{"compound": "trigonal BaMg5Bi4", "space_group": "P-3m1", "system": "La_Ba defect", "method": "ML-r²SCAN+rVV10 with HSE06 band edges", "remark": "further charges may be stable", "acceptor ionization energy (−/0) [eV]": 0.83}
{"compound": "melt-quenched amorphous Zr–Hf–La–O (19.8 at.% Zr, 9.9 at.% Hf, 4.4 at.% La and 65.9 at.% O)", "method": "ML-r²SCAN+rVV10", "remark": "a learned potential made the glass", "Young's modulus E [GPa]": 131}
{"compound": "melt-quenched amorphous Sn–Ga–Pb–O (16.9 at.% Sn, 15.8 at.% Ga, 4.9 at.% Pb and 62.4 at.% O)", "method": "ML-r²SCAN with HSE06's shift", "remark": "a learned potential made the glass; this method failed a lab check", "predicted Tauc gap [eV]": 2.72}
{"compound": "junction between InxAl1−xP (x = 0.75) and Al0.6875Ga0.3125As0.6875P0.3125, pseudomorphic on In0.75Al0.25As(001)", "method": "ML-HSE06 with spin–orbit coupling", "remark": "this method failed a lab check", "CBM of the second layer relative to the first layer [eV]": -0.06}